- FeAs [Fd-3m]: ML-r2SCAN direction-averaged coefficient of linear thermal expansion (CLTE) at 300 K 9.4 10⁻⁶/K
- B6Ge [R-3m]: ML-r2SCAN, quasi-harmonic to first order r²SCAN orientation-averaged coefficient of linear thermal expansion at 300 K 3.3 10⁻⁶/K
- MnSSe [No. 2]: ML-r2SCAN+rVV10 direction-averaged coefficient of linear thermal expansion (CLTE) at 300 K 12.8 10⁻⁶/K
- Pd4Rh5 [No. 139]: ML-r2SCAN, quasi-harmonic to first order r²SCAN orientation-averaged coefficient of linear thermal expansion at 300 K 10.4 10⁻⁶/K
- Fe3Hf2In2N2 [No. 25]: ML-r2SCAN, quasi-harmonic to first order r²SCAN orientation-averaged coefficient of linear thermal expansion at 300 K 9.6 10⁻⁶/K
- ordered CdTe0.6S0.4 [No. 111]: ML-r2SCAN+rVV10 direction-averaged coefficient of linear thermal expansion (CLTE) at 300 K 4.1 10⁻⁶/K
- B3GeZr2 [No. 100]: ML-r2SCAN direction-averaged coefficient of linear thermal expansion (CLTE) at 300 K 6.9 10⁻⁶/K
- BrILi6O2 [No. 5]: ML-r2SCAN, quasi-harmonic to first order r²SCAN orientation-averaged coefficient of linear thermal expansion at 300 K 26.2 10⁻⁶/K